1. AlGaAs<sub>2</sub>(001) with a Ta<sub>5</sub>Sb<sub>4</sub> overlayer: ML-r²SCAN with HSE06 band edges (remark: this method failed a lab check) electron barrier height 0.99 eV
2. β-Ga<sub>2</sub>O<sub>3</sub>(001) with a TaN overlayer: ML-r²SCAN with HSE06 band edges (remark: this method failed a lab check) electron barrier height 0.05 eV
3. In<sub>2</sub>AsP(001) with a MoPt<sub>2</sub>Si<sub>3</sub> overlayer: ML-r²SCAN with HSE06 band edges (remark: this method failed a lab check) electron barrier height 0.02 eV
4. H-terminated diamond(001) with a Lu<sub>3</sub>Si<sub>5</sub> overlayer: ML-r²SCAN with HSE06 band edges (remark: this method failed a lab check) electron barrier height 4.52 eV
5. Mo2B on 4H-SiC(0001): ML-r²SCAN with HSE06 band edges (remark: this method failed a lab check) electron barrier height 1.15 eV
6. AlGaN<sub>2</sub>(000-1) with a Ca<sub>2</sub>N overlayer: ML-r²SCAN with HSE06 band edges (remark: this method failed a lab check) electron barrier height 2.66 eV
7. F-terminated diamond(111) with a CoSi<sub>2</sub> overlayer: ML-r²SCAN with HSE06 band edges (remark: this method failed a lab check) electron barrier height 1.04 eV
8. H-terminated diamond(110) with a Ti<sub>3</sub>AlC<sub>2</sub> overlayer: ML-r²SCAN with HSE06 band edges (remark: this method failed a lab check) electron barrier height 4.91 eV
9. N-terminated diamond(001) with a Ni<sub>3</sub>Ge overlayer: ML-r²SCAN with HSE06 band edges (remark: this method failed a lab check) electron barrier height 3.22 eV
10. ZnO(0001) with a TaRh<sub>3</sub> overlayer: ML-r²SCAN with HSE06 band edges (remark: this method failed a lab check) electron barrier height -0.32 eV
11. AuAl2 on AlAs(110): ML-r²SCAN with HSE06 band edges (remark: this method failed a lab check) electron barrier height 0.95 eV
12. BAs(001) with a Mo<sub>2</sub>B overlayer: ML-r²SCAN with HSE06 band edges (remark: this method failed a lab check) electron barrier height 1.25 eV
13. Si(001) with a VIr overlayer: ML-r²SCAN with HSE06 band edges (remark: this method failed a lab check) electron barrier height 0.58 eV
14. InGaAs<sub>2</sub>(110) with a Ta<sub>5</sub>Si<sub>3</sub> overlayer: ML-r²SCAN with HSE06 band edges (remark: this method failed a lab check) electron barrier height -0.13 eV
15. SiGe(001) with a NbSn<sub>2</sub> overlayer: ML-r²SCAN with HSE06 band edges (remark: this method failed a lab check) electron barrier height 0.70 eV
16. Ti3Rh5 on O-terminated diamond(001): ML-r²SCAN with HSE06 band edges (remark: this method failed a lab check) electron barrier height 3.27 eV
17. AlN(10-10) with a La<sub>3</sub>Te<sub>4</sub> overlayer: ML-r²SCAN with HSE06 band edges (remark: this method failed a lab check) electron barrier height 2.20 eV
18. GaP(001) with a ZrCu<sub>5</sub> overlayer: ML-r²SCAN with HSE06 band edges (remark: this method failed a lab check) electron barrier height 0.98 eV
19. SiGe(110) with a Gd<sub>5</sub>Si<sub>3</sub> overlayer: ML-r²SCAN with HSE06 band edges (remark: this method failed a lab check; 4f levels left out) electron barrier height 0.57 eV
20. InAlAs<sub>2</sub>(110) with a Pd<sub>5</sub>B<sub>2</sub> overlayer: ML-r²SCAN with HSE06 band edges (remark: this method failed a lab check) electron barrier height 0.60 eV
21. ZnO(000-1) with an AuIn<sub>2</sub> overlayer: ML-r²SCAN with HSE06 band edges (remark: this method failed a lab check) electron barrier height 0.43 eV
22. 3C-SiC(110) with a Sc<sub>3</sub>RuC<sub>4</sub> overlayer: ML-r²SCAN with HSE06 band edges (remark: this method failed a lab check) electron barrier height 0.46 eV
23. AlAs(001) with a ScRh overlayer: ML-r²SCAN with HSE06 band edges (remark: this method failed a lab check) electron barrier height 0.73 eV
24. InGaP<sub>2</sub>(001) with a Re<sub>3</sub>B overlayer: ML-r²SCAN with HSE06 band edges (remark: this method failed a lab check) electron barrier height 0.79 eV